{"formula": "Pd3CuAu", "sg": "Cmcm", "xc": "ML-r²SCAN", "elastic constant C11 [GPa]": 231}
{"formula": "KPd4Sb12", "sg": "Im-3", "xc": "ML-r2SCAN+rVV10", "elastic constant C11 [GPa]": 131}
{"formula": "YCu4Al", "sg": "Cmmm", "xc": "ML-r²SCAN", "elastic constant C11 [GPa]": 189}
{"formula": "Ca2V6Zn2Co3O20", "sg": "P-4", "xc": "ML-r2SCAN+U and HSE06", "elastic constant C11 [GPa]": 223}
{"formula": "Ca2ZrIr3", "sg": "P63/mmc", "xc": "ML-r²SCAN", "elastic constant C11 [GPa]": 227}
{"formula": "NiZr3S6", "sg": "R-3", "xc": "ML-r²SCAN", "elastic constant C11 [GPa]": 147}
{"formula": "BaIn2PdSn", "sg": "Imm2", "xc": "ML-r²SCAN", "elastic constant C11 [GPa]": 90}
{"formula": "Cd3Zn2O4", "sg": "C2/m", "xc": "ML-r2SCAN+rVV10", "elastic constant C11 [GPa]": 148}
{"formula": "Ba2BeZn2In4CuAg2", "sg": "P3m1", "xc": "ML-r²SCAN", "elastic constant C11 [GPa]": 82}
{"formula": "Ca5Mg4Hf", "sg": "P4/mmm", "xc": "ML-r²SCAN", "elastic constant C11 [GPa]": 41}
{"formula": "Zr3PdMg3", "sg": "Imm2", "xc": "ML-r²SCAN", "elastic constant C11 [GPa]": 124}
{"formula": "Sr2CoAsO6", "sg": "Fm-3m", "xc": "ML-r²SCAN", "elastic constant C11 [GPa]": 317}
{"formula": "Pt4Sn3In", "sg": "I4/mmm", "xc": "ML-r²SCAN", "elastic constant C11 [GPa]": 187}
{"formula": "GaPd3B2", "sg": "P6/mmm", "xc": "ML-r²SCAN", "elastic constant C11 [GPa]": 237}
{"formula": "Ba2Al6SbP", "sg": "R-3m", "xc": "ML-r²SCAN", "elastic constant C11 [GPa]": 93}
{"formula": "GeRuO4", "sg": "Cmmm", "xc": "ML-r²SCAN", "elastic constant C11 [GPa]": 531}
{"formula": "VPdZnNi", "sg": "P4mm", "xc": "ML-r²SCAN", "elastic constant C11 [GPa]": 293}
{"formula": "CaNi4Al2", "sg": "Cm", "xc": "ML-r²SCAN", "elastic constant C11 [GPa]": 172}
{"formula": "NiAg6Cu", "sg": "P4/mmm", "xc": "ML-r²SCAN", "elastic constant C11 [GPa]": 149}
{"formula": "CuAgZnGa", "sg": "P4mm", "xc": "ML-r²SCAN", "elastic constant C11 [GPa]": 119}
{"formula": "MnFe2Pt9", "sg": "P4/mmm", "xc": "ML-r²SCAN", "elastic constant C11 [GPa]": 334}
{"formula": "CoAu3", "sg": "Pmmm", "xc": "ML-r²SCAN", "elastic constant C11 [GPa]": 198}
{"formula": "Sc8Ti4Si5Ge", "sg": "Aem2", "xc": "ML-r²SCAN", "elastic constant C11 [GPa]": 196}
{"formula": "Li4InGeC2", "sg": "P-6m2", "xc": "ML-r²SCAN", "elastic constant C11 [GPa]": 149}
{"formula": "Ca4Pt2Ni", "sg": "R-3m", "xc": "ML-r²SCAN", "elastic constant C11 [GPa]": 87}
{"formula": "SrPtIr2Ga4", "sg": "R-3m", "xc": "ML-r²SCAN", "elastic constant C11 [GPa]": 217}
{"formula": "ScAg2CrF8", "sg": "P-1", "xc": "ML-r²SCAN", "elastic constant C11 [GPa]": 95}
{"formula": "CaIrZn2", "sg": "Cmcm", "xc": "ML-r²SCAN", "elastic constant C11 [GPa]": 101}
{"formula": "Ba4PS3", "sg": "I4/mmm", "xc": "ML-r²SCAN", "elastic constant C11 [GPa]": 85}
{"formula": "Sc4PtV3", "sg": "Pmm2", "xc": "ML-r²SCAN", "elastic constant C11 [GPa]": 134}
{"formula": "ZrWSn", "sg": "Imma", "xc": "ML-r²SCAN", "elastic constant C11 [GPa]": 256}
{"formula": "SnRu3Pt3W", "sg": "Pmmn", "xc": "ML-r²SCAN", "elastic constant C11 [GPa]": 455}